Rough figures, taken from calculations and perturbed at random

1. ordered Hf₀.₅Zr₀.₅O₂ [Pc], Ti–La defect pair (Ti_Hf–La_Hf), compositionally ordered alloy: approximate HSE binding energy (La_Hf′ + Ti_Hf′′ → (La_Hf-Ti_Hf)′′′, energy released on pairing) -0.13 eV
2. C [Fd-3m], P on C's site next to Si on C's site: approximate HSE (remark: the host may rearrange around P_C–Si_C(-3)) binding energy (P_C× + Si_C× + 3 e⁻ → (P_C-Si_C)′′′, energy released on pairing) -0.68 eV
3. monoclinic hafnium dioxide [P2₁/c], Ta–Sr defect pair (Ta_Hf–Sr_Hf): approximate HSE (remark: the host may rearrange around Sr_Hf–Ta_Hf(+1)) (0/+) CTL below the CBM 4.61 eV
4. 2H-aluminium nitride, O–Ga defect pair (O_N–Ga_Al): approximate HSE binding energy (Ga_Al× + O_N• → (Ga_Al-O_N)•, energy released on pairing) 0.1 eV
5. h-boron nitride, Si–C defect pair (Si_B–C_B): approximate HSE binding energy (C_B• + Si_B× → (C_B-Si_B)•, energy released on pairing) -0.41 eV
6. 4H-carborundum, Co interstitial migration, charge state 0, unpaired electrons: 1: approximate r²SCAN migration energy for two-dimensional diffusion in the (0 0 1) plane 1.43 eV
7. elemental silicon-I, Al-vacancy complex (V_Si–Al_Si): approximate HSE (remark: at or just beyond a band edge in HSE06) (3-/2-) CTL above the VBM 0.87 eV
8. 2H-molybdenum(IV) sulfide [P6₃/mmc], vacancy–Ti defect pair (V_S–Ti_Mo): approximate HSE binding energy (Ti_Mo× + V_S× → (Ti_Mo-V_S)×, energy released on pairing) 0.26 eV
9. alpha-aluminium oxide, Si–C defect pair (Si_Al–C_O): approximate HSE (remark: the host may rearrange around C_O–Si_Al(+7); C_O–Si_Al(+7) may not be converged; C_O–Si_Al(+5) has rearranged away from the named sites; C_O–Si_Al(+5) may not be converged; the host may rearrange around C_O–Si_Al(+5)) (5+/7+) CTL above the VBM 0.24 eV
10. alpha-quartz SiO2 [P3221], F on O's site next to a vacancy of Si: approximate HSE (remark: the host may rearrange around v_Si(-2)) binding energy (F_O• + V_Si′′ → (F_O-V_Si)′, energy released on pairing) 5.23 eV
11. monoclinic zirconium oxide [P2₁/c], Sr–C defect pair (Sr_Zr–C_O): approximate HSE (0/2+) CTL above the VBM 3.66 eV
12. beta-gallia [C2/m], O–Ge defect pair (Oᵢ–Ge_Ga): approximate HSE binding energy (Fermi level at the conduction band minimum, energy released on pairing) 1.06 eV
13. quartz-type germanium oxide, H–P defect pair (Hᵢ–P_Ge): approximate HSE binding energy (Fermi level at the host's own trapped hole's level, energy released on pairing) -0.74 eV
14. wurtzite gallium(III) nitride [P6₃mc], Ge–Fe defect pair (Ge_Ga–Fe_Ga): approximate HSE binding energy (Fe_Ga′ + Ge_Ga• → (Fe_Ga-Ge_Ga)×, energy released on pairing) 0.68 eV
15. indium gallium zinc oxide (InGaZnO₄) [P2/m], Zn–Si defect pair (Zn_Ga–Si_Ga), compositionally ordered alloy: approximate HSE binding energy (Fermi level in the middle of the gap, energy released on pairing) 0.57 eV
16. β-trisilicon tetranitride [P6₃/m], O–O defect pair (Oᵢ–O_N): approximate HSE (remark: the host may rearrange around O_N(-1); the host may rearrange around O_i(-2)) binding energy (O_N′ + Oᵢ′′ → (O_N-Oᵢ)′′′, energy released on pairing) 0.3 eV
17. germanium-I, In-vacancy complex (V_Ge–In_Ge): approximate HSE binding energy (In_Ge′ + V_Ge× + h⁺ → (In_Ge-V_Ge)×, energy released on pairing) 1.95 eV